# Properties predicted by machine learning (not simulated directly)

crystal, space group, functional, remark, top zone-centre optical mode [cm^-1]
TlV7AsP7O39, P-1, ML-r2SCAN, without LO-TO splitting, 1222
MgWO4, "C2/m, #12", ML-r2SCAN, without LO-TO splitting, 1028
Lu3CuO6, "P1, #1", ML-r2SCAN, without LO-TO splitting, 634
LaZn5, "P6/mmm, #191", ML-r2SCAN, without LO-TO splitting, 217
Mg2ZnCd3P4, "P-3m1, #164", ML-r2SCAN, without LO-TO splitting, 310
SrCaAgSb, "P-4m2, #115", ML-r2SCAN+rVV10, without LO-TO splitting, 159
Ba23Sr8AgO32, "P4/mmm, #123", ML-r2SCAN, without LO-TO splitting, 465
Li3Sb3TeO12, P1, ML-r2SCAN, without LO-TO splitting, 828
Bi4FeGa3O12, "R3c, #161", ML-r2SCAN+U, without LO-TO splitting, 703
TmBN2, "P-1, #2", ML-r2SCAN, without LO-TO splitting, 1346
Ni(ClO3)2, "Pa-3, #205", ML-r2SCAN+U, without LO-TO splitting, 1099
Ba2AlS3, "Pnma, #62", ML-r2SCAN, without LO-TO splitting, 436
K2Mg2TlVF9, "Pm, #6", ML-r2SCAN+U, without LO-TO splitting, 538
chromatite (CaCrO4), -, ML-HSE06, without LO-TO splitting, 988
Mg3PN, "Pm-3m, #221", ML-r2SCAN, without LO-TO splitting, 513
Lu5Ti3Pd8Au, "Cmmm, #65", ML-r2SCAN, without LO-TO splitting, 220
Na2AlSn(PO4)3, "Cc, #9", ML-PBE0, without LO-TO splitting, 1233
SWO6, "P4, #75", ML-r2SCAN+U, without LO-TO splitting, 1240
Rb4LiGd8Ag3Te16, "P1, #1", ML-r2SCAN+rVV10, without LO-TO splitting, 186
Zn2RuSb, Imm2, ML-r2SCAN, without LO-TO splitting, 256
Gd2Hf4Se11, "C2/c, #15", ML-r2SCAN, without LO-TO splitting, 233
ZnSnSbAs, Cc, ML-r2SCAN+rVV10, without LO-TO splitting, 230
CdMoO4·H2O, "P21/c, #14", ML-r2SCAN, without LO-TO splitting, 3504
Pb2(CO3)H2, "Pbcn, #60", ML-r2SCAN, without LO-TO splitting, 3488